1. LaAg₄Ga₂ (space group I4/mmm), neutral vacancy on the lanthanum sublattice (VLa), La-rich conditions: ML-r2SCAN formation energy E_f 2.67 eV
2. Pd in the Co matrix (T = 750 K): ML-r2SCAN grain boundary segregation free energy -0.31 eV
3. K₂Al₂O(SbO₄)₂ (space group P-1), at T = 300 K: ML-r2SCAN isotopically pure lattice thermal conductivity 1.93 W m-1 K-1
4. SrZn₃O₄ (space group Cm), nitrogen dopant on an oxygen site (NO): ML-r2SCAN with HSE06 band edges (remark: further charges may be stable) acceptor ionization energy (0/-1) 1.61 eV
5. CrNbTe₅ (space group P2₁/m), single Cr ↔ Nb site swap, charge: 0: ML-r2SCAN energy required to interchange two atoms on nearby lattice sites 0.58 eV
6. orthorhombic LaCrO₃(100)/tetragonal Si₃Ge(112) [diamond structure (110)]: ML-r2SCAN+rVV10 (remark: this method failed a lab check) work of interfacial separation 2.11 J/m²
7. Sr3Ga2As4 (space group Pnna): ML-r2SCAN average LTC at 300 K excluding isotope scattering, from r2SCAN Boltzmann transport calculations 1.74 W m-1 K-1
8. Sr₄RhTaO₈ (space group Cmmm), lithium dopant on a strontium site (LiSr): ML-DD-RSH-CAM (remark: further charges may be stable) acceptor ionization energy (0/-1) 1.25 eV